* CrB(010)/LaPb<sub>3</sub>(110): ML-r2SCAN+rVV10 (remark: this method failed a lab check) interface separation energy 2.59 J/m2
* Pm-3m HoMg(100) on Fm-3m HfN(100): ML-r2SCAN+rVV10 (remark: this method failed a lab check) interface separation energy 2.16 J/m2
* CaHI(001)/SiGe(110): ML-r2SCAN+rVV10 (remark: this method failed a lab check) interface separation energy 0.20 J/m2
* CaMoO<sub>4</sub>(001)/RuAl<sub>2</sub>(001): ML-r2SCAN+rVV10 (remark: this method failed a lab check) interface separation energy 1.17 J/m2
* CaS(100)/PtSb(10-10): ML-r2SCAN+rVV10 (remark: this method failed a lab check) interface separation energy 0.42 J/m2
* Pm-3m CsCl(110) on P63/mmc V2AlC(10-10): ML-r2SCAN+rVV10 (remark: this method failed a lab check) interface separation energy 0.44 J/m2
* Pm-3m PrCd(110) on Fm-3m TbAs(100): ML-r2SCAN+rVV10 (remark: this method failed a lab check) interface separation energy 1.38 J/m2
* R-3m KLaTe2(0001) on I-42d CuGaSe2(101): ML-r2SCAN+rVV10 (remark: this method failed a lab check) interface separation energy 0.23 J/m2
* HfC(100)/LaOBr(001): ML-r2SCAN+rVV10 (remark: this method failed a lab check) interface separation energy 0.33 J/m2
* As(0001)/rhombohedral Ga<sub>2</sub>O<sub>3</sub>(0001): ML-r2SCAN+rVV10 (remark: this method failed a lab check) interface separation energy 0.49 J/m2
* Tm(0001)/SnO<sub>2</sub>(110): ML-r2SCAN+rVV10 (remark: this method failed a lab check) interface separation energy 4.96 J/m2
* PaIr<sub>3</sub>(111)/tetragonal PbTiO<sub>3</sub>(100): ML-r2SCAN+rVV10 (remark: this method failed a lab check) interface separation energy 2.21 J/m2
* CaF<sub>2</sub>(110)/ScAlN<sub>2</sub>(100) [wurtzite (11-20)]: ML-r2SCAN+rVV10 (remark: this method failed a lab check) interface separation energy 1.33 J/m2
* VB<sub>2</sub>(10-11)/Cu<sub>3</sub>PSe<sub>4</sub>(010): ML-r2SCAN+rVV10 (remark: this method failed a lab check) interface separation energy 1.17 J/m2
* TiAl<sub>3</sub>(101)/SnO<sub>2</sub>(100): ML-r2SCAN+rVV10 (remark: this method failed a lab check) interface separation energy 3.70 J/m2
* F-43m CdS(100) on I4/mcm Ta2Ni(101): ML-r2SCAN+rVV10 (remark: this method failed a lab check) interface separation energy 3.34 J/m2